Machine-learning estimates, not calculations

With ML-r2SCAN+rVV10, we obtain for cubic ThN(100) on top of orthorhombic IrGe(011) a work of separation of 2.77 J/m².

With ML-r2SCAN+rVV10, we obtain for cubic AlAs(110) on top of orthorhombic BaB2Se6(001) a work of separation of 0.27 J/m².

Calculations on cubic V3Sn(100) on top of orthorhombic InI(010) with ML-r2SCAN+rVV10 (remark: this method failed a lab check: work of separation) yield a work of separation of 1.43 J/m².

Calculations on I4mm Pb2ZrTiO6(110) [perovskite (100)] on P63mc KSnAs(10-10) with ML-r2SCAN+rVV10 yield a work of separation of 0.88 J/m².

Calculations on orthorhombic ScSi(001) on top of λ-NdBO3(101) with ML-r2SCAN+rVV10 (remark: this method failed a lab check: work of separation) yield a work of separation of 1.04 J/m².

Calculations on tetragonal CoPt(101) on top of AlB2-type YSi2(11-20) with ML-r2SCAN+rVV10 yield a work of separation of 3.12 J/m².

With ML-r2SCAN+rVV10, we obtain for tetragonal ZrAl3(101) on top of orthorhombic VB(010) a work of separation of 4.09 J/m².

Calculations on cubic Cu3Au(111) on top of rhombohedral LaAlO3(0001) with ML-r2SCAN+rVV10 (remark: this method failed a lab check: work of separation) yield a work of separation of 0.95 J/m².

With ML-r2SCAN+rVV10, we obtain for the C40-structured NbSi2(0001)/AgMg(110) interface (remark: this method has passed no lab check, and failed one on pairs that react) a work of separation of 2.29 J/m².

With ML-r2SCAN+rVV10, we obtain for hexagonal WC(10-10) on top of cubic Co2MnSi(111) a work of separation of 4.82 J/m².

Calculations on the olivine-structured BeAl2O4(101)/Cr(110) interface with ML-r2SCAN+rVV10 (remark: this method failed a lab check: a work of adhesion's change between two substrates) yield a work of separation of 1.57 J/m².

Calculations on Pm-3m TaIr3(100) on Cmcm NbB(111) with ML-r2SCAN+rVV10 yield a work of separation of 5.92 J/m².

Calculations on I4/mcm Ta2Si(112) on Pnma PdSi(101) with ML-r2SCAN+rVV10 yield a work of separation of 3.69 J/m².

Calculations on AlB2-type ThNi2(0001) on top of cubic BeSe(110) with ML-r2SCAN+rVV10 (remark: this method failed a lab check: work of separation) yield a work of separation of 1.86 J/m².

With ML-r2SCAN+rVV10, we obtain for kagome CoSn(10-10) on top of hexagonal Cd(10-10) a work of separation of 1.94 J/m².

Calculations on Fm-3m Al(100) on P63/mmc Tc(0001) with ML-r2SCAN+rVV10 yield a work of separation of 4.21 J/m².

Calculations on hexagonal Nb2AlC(0001) on top of orthorhombic ScGe(111) with ML-r2SCAN+rVV10 yield a work of separation of 3.64 J/m².

With ML-r2SCAN+rVV10, we obtain for orthorhombic Cu3Sn(100) on top of orthorhombic Rb2PtS2(013) (remark: this method failed a lab check: work of separation) a work of separation of 0.89 J/m².

With ML-r2SCAN+rVV10, we obtain for hexagonal Sm(0001) on top of hexagonal Hf5Si3(10-10) a work of separation of 2.93 J/m².

Calculations on rutile RuO2(100) on top of orthorhombic BaPd(010) with ML-r2SCAN+rVV10 yield a work of separation of 2.18 J/m².

With ML-r2SCAN+rVV10, we obtain for cubic PtAl(110) on top of fcc Au(111) a work of separation of 2.63 J/m².

Calculations on hexagonal LaZn5(0001) on top of pyrite-type RuTe2(111) with ML-r2SCAN+rVV10 (remark: this method failed a lab check: work of separation) yield a work of separation of 1.96 J/m².

Calculations on Im-3m K(110) on P42/mnm MgF2(100) with ML-r2SCAN+rVV10 (remark: this method failed a lab check: work of separation) yield a work of separation of 0.43 J/m².

Calculations on orthorhombic PtGe2(010) on top of orthorhombic Sr3Sn2O7(100) with ML-r2SCAN+rVV10 (remark: this method failed a lab check: work of separation) yield a work of separation of 0.85 J/m².

Calculations on monoclinic Pt3Si(110) on top of orthorhombic BaPdS2(110) with ML-r2SCAN+rVV10 (remark: this method failed a lab check: work of separation) yield a work of separation of 1.2 J/m².

Calculations on L21 Co2FeAl(110) on top of rutile RuO2(100) with ML-r2SCAN+rVV10 yield a work of separation of 3.03 J/m².

With ML-r2SCAN+rVV10, we obtain for L12 HfIr3(100) on top of β-Mo2N(101) a work of separation of 5.73 J/m².

With ML-r2SCAN+rVV10, we obtain for C49 ZrSi2(021) on top of tetragonal Pb2ZrTiO6(100) [perovskite (110)] (remark: this method failed a lab check: work of separation) a work of separation of 1.7 J/m².

With ML-r2SCAN+rVV10, we obtain for orthorhombic ZrPtGe(001) on top of cubic ZnS(111)A (remark: this method failed a lab check: work of separation) a work of separation of 1.75 J/m².

Calculations on P-6m2 ZrTe(10-11) on Pm-3m SrMg(111) with ML-r2SCAN+rVV10 yield a work of separation of 1.65 J/m².

Calculations on hexagonal C(0001) on top of rhombohedral Ca2PI(10-14) with ML-r2SCAN+rVV10 (remark: this method failed a lab check: work of separation) yield a work of separation of 0.22 J/m².

With ML-r2SCAN+rVV10, we obtain for hexagonal Hf5Ge3(10-11) on top of orthorhombic GeSe(100) (remark: this method failed a lab check: work of separation) a work of separation of 2.16 J/m².